According to ML-DD-r2SCANH with spin-orbit coupling, monoclinic CaCdGeSe4 in C2 has an estimated band gap of 2.74 eV.
According to ML-HSE06 hybrid DFT, monoclinic RbNaLiBr3 in C2/m has an estimated band gap of 5.46 eV.
According to ML-HSE06 hybrid DFT, InGaSnTe in Cc has an estimated band gap of 0.43 eV.
According to ML-HSE06 hybrid DFT, trigonal Bi2P in P-3m1 has an estimated band gap of 0.00 eV.
According to ML-HSE06 hybrid DFT, orthorhombic CsNi2Se3 in Cmcm has an estimated band gap of 0.82 eV.
At the ML-HSE06 hybrid DFT level, monoclinic Hg6TeSe3S2 in C2/m shows an estimated band gap of 0.00 eV.
According to ML-HSE06 hybrid DFT, monoclinic Ir3Al2GeSi3 in C2 has an estimated band gap of 0.00 eV.
At the ML-GW (G0W0 from HSE06) level, triclinic B3NO6 in P1 shows an estimated band gap of 6.48 eV.
At the ML-HSE06 hybrid DFT level, rhombohedral Cu3Ge3Sn4Si6P12 in R3m shows an estimated band gap of 0.06 eV.
At the ML-HSE06 hybrid DFT level, Ba9MgTi3S16 in C2 shows an estimated band gap of 2.44 eV.
At the ML-HSE06 hybrid DFT level, monoclinic AuTl2YS4 in C2 shows an estimated band gap of 1.29 eV.
According to ML-HSE06 hybrid DFT, Al2SiTe6 in C2/c has an estimated band gap of 1.73 eV.